| compound | space group | system | method | remark | result |
|---|---|---|---|---|---|
| triclinic B10Br2Cl2Li10Si | P-1, #2 | - | ML-HSE06 hybrid DFT | - | estimated least direct gap 2.40 eV |
| tetragonal HfMg2Sn | P4/mmm, #123 | - | ML-r2SCAN meta-GGA | - | colour CIELAB (L*) 76.2 |
| Mg2As4SiI8 | P3m1 | - | ML-r2SCAN+rVV10 | - | magnetic moment 0.000 μB per atom |
| rhombohedral As4Ga4SZn | R3m, #160 | Dy dopant on a Zn site (Dy_Zn), under the most favorable growth conditions for the defect | ML-r2SCAN with HSE06 band edges | further charges may be stable | formation energy with Fermi level at valence band top (charge +1) 1.07 eV |
| Zr3Zn3Pd2 | Cmcm | - | ML-r2SCAN meta-GGA | - | reflectance (450 nm) 50.3 % |
| C2H8Br2CuN4 | C2/c | - | ML-r2SCAN+rVV10 | - | distance to the next conduction band of its spin 0.00 eV |
| CuIn4Te8 | F-43m | - | ML-r2SCAN meta-GGA | - | magnetisation 0.017 T |
| triclinic C15H9ClO2 | P-1, #2 | - | ML-r2SCAN+SOC | - | conduction spin splitting coefficient α 0.0000 eV Å |
| orthorhombic Au4P2Sr | Cmmm, #65 | - | ML-r2SCAN meta-GGA | - | transverse sound speed 1.45 km/s |
| orthorhombic Ge2RhTb | Immm, #71 | - | ML-r2SCAN meta-GGA | - | elastic constant (C13) 93 GPa |
| rhombohedral Cu2Er3Li6RhS12 | R-3, #148 | - | ML-r2SCAN meta-GGA | - | mean sound speed 2.74 km/s |
| Sr3NiC4 | C2/m | - | ML-r2SCAN meta-GGA | - | interband ε2 (0.75 eV) 12.2 |
| orthorhombic As7Ga3La6N6Sr19 | Cmc2_1, #36 | - | ML-r2SCAN+rVV10 | - | absorption of a small sphere in water (700 to 1350 nm) 5.42 μm²/μm³ |
| trigonal Ca3Fe2NiO9 | P-3m1, #164 | - | ML-r2SCAN+U | - | elastic constant (C33) 280 GPa |
| monoclinic CoSe4V2 | C2/m, #12 | - | ML-r2SCAN meta-GGA | - | hydrostatic bulk modulus 69 GPa |
| orthorhombic Ba2Ca3Mg3Pd6Zn11 | Fmm2, #42 | - | ML-r2SCAN meta-GGA | - | Poisson ratio 0.338 |
| orthorhombic Al2N3NaZn | Pnnm, #58 | neutral vacancy on the N sublattice (V_N) | ML-r2SCAN meta-GGA | - | change of the net moment by a vacancy 0.851 μB |
| rhombohedral CoMg2Ni3 | R-3m, #166 | - | ML-r2SCAN meta-GGA | - | absorption of a small sphere in water (400 to 700 nm) 20.2 μm²/μm³ |
| KBa2Mg3Sb5 | P-1 | - | ML-r2SCAN meta-GGA | - | interband ε2 (0.75 eV) 1.56 |
| cubic Al2CNY6 | Fm-3m, #225 | - | ML-r2SCAN meta-GGA | - | sunlight absorbed by an opaque piece 53.0 % |
| cubic Ca3InPt2Rh4Tb2 | F-43m, #216 | - | ML-r2SCAN meta-GGA | - | reflectance (dip in reflectance) 42.7 % |
| orthorhombic C4H8AgNO2S | P2_12_12_1, #19 | - | ML-r2SCAN+U, of the electrons alone, at long wavelengths | - | birefringence 0.065 |
| monoclinic BiMo3Zn5 | Pm, #6 | - | ML-r2SCAN+rVV10 | - | largest atomic moment 0.351 μB |
| trigonal Co3Cu3Rh3ScZr2 | P-3m1, #164 | - | ML-r2SCAN meta-GGA | - | wavelength (dip in reflectance) 510 nm |